These calculated values have been blurred a little, so none is exact

Task: estimate the approximate HSE06 result for Mg on Hf's site next to Sc on Hf's site in polar orthorhombic HfO2 (remark: the host may rearrange around Mg_Hf–Sc_Hf(+1)).
Answer: location of ε(+1/0) above the valence band edge 0.08 eV